Estimates, from a fitted model

For each compound: ML-estimated hardness [GPa]; ML-estimated formation enthalpy [eV/atom]; ML-estimated Debye temperature [K]; ML-estimated bulk modulus [GPa]
In0.18SeIr0.82 3.55 -0.33 210 110
TaNbMoPd 4.82 -0.20 280 210
CuGeMn 3.85 -0.11 330 90
V9Se2 6.5 -0.35 430 160
Rh5ErNdDyTbGd 3.30 -0.76 210 100
V6H2PtO7 8.9 -1.96 510 180
Sb2Ir0.01Au0.99 [Pa-3] 3.31 -0.06 190 80
Ir2B3 [P63/mmc] 15.5 -0.18 400 320
Ta0.7W0.3C 15.9 -0.55 570 360
AuPd6Cr2 2.63 -0.15 270 160
NdKGe2 2.67 -0.60 240 40
Nb4Ni 6.5 -0.09 310 200
Zr2Au5 [C2/m] 3.15 -0.57 220 150